Machine-learning estimates, not calculations

Calculations on the nearest-neighbour pair of Se at a site normally held by P and substitutional Sc on the Ga site in cubic GaP with ML-estimated HSE06 yield a binding energy (Fermi level at mid-gap) of 0.15 eV.

With surrogate r2SCAN, we obtain for the P interstitial, q = +1 in GaN (wurtzite) a long-range migration barrier of 1.2 eV.

With ML-estimated HSE06, we obtain for a complex of interstitial Cu and interstitial Fe in beta-Ga2O3 (remark: shallow levels aren't counted) a transition level below conduction band (+4/+3) of 2.87 eV.

Calculations on a vacancy of In next to interstitial Cu in bixbyite In2O3 with ML-predicted HSE06 yield a binding energy with the Fermi level at mid-gap of 2.35 eV.

Calculations on vanadium hopping between interstitial positions in rhombohedral LiTaO$_3$ (lithium tantalate) (R3c) (rhombohedral, q = 0) with surrogate r²SCAN yield a migration barrier of 1.55 eV.

With surrogate HSE06, we obtain for substitutional S on the O site adjacent to Mo on the Sn sublattice in rutile SnO2 a pair binding energy (Mo_Sn(+1) + S_O(0) → Mo_Sn–S_O(+1)) of 0.15 eV.

With ML-r2SCAN, we obtain for Cr on the N site paired with a N vacancy in ZrN (Fm-3m) (rock-salt) a hopping barrier for long-range diffusion of 3.69 eV.

With ML-predicted HSE06, we obtain for the first-neighbour pair formed by a single Zr atom replacing Si and C on the Si sublattice in β-Si3N4 (remark: shallow levels aren't counted) a ε(0/-1) measured down from the conduction band edge of 2.23 eV.